Estimated by a model fitted to DFT

NaInSe2 (10-14) [R-3m] grown on Cu3NbSe4 (100) [P-43m] by estimated r²SCAN+rVV10 -> work of separation per unit area 0.71 J/m^2
CeO2 (111) [Fm-3m] grown on YF3 (101) [Pnma] by estimated r²SCAN+rVV10 -> work of separation per unit area 1 J/m^2
P-4m2 Ga2AsP(112) [zincblende (110)] on Fd-3m ZnAl2O4(110) by estimated r²SCAN+rVV10 -> work of separation per unit area 1.34 J/m^2
NiS (11-20) [R3m] grown on Sr2Si (100) [Pnma] by estimated r²SCAN+rVV10 (remark: this method failed a lab check: work of separation) -> work of separation per unit area 1.98 J/m^2
CoB (210) [Pnma] grown on SrP (10-10) [P-62m] by estimated r²SCAN+rVV10 (remark: this method failed a lab check: work of separation) -> work of separation per unit area 2.12 J/m^2
P-6m2 LiPd(10-10) on P212121 BaSiO3(001) by estimated r²SCAN+rVV10 (remark: this method failed a lab check: work of separation) -> work of separation per unit area 0.88 J/m^2
SnO (001) [P4/nmm] grown on Bi2SiO5 (100) [Cmc21] by estimated r²SCAN+rVV10 -> work of separation per unit area 0.51 J/m^2
SrMoO4 (101) [I41/a] grown on NbBO4 (100) [I41/amd] by estimated r²SCAN+rVV10 -> work of separation per unit area 0.79 J/m^2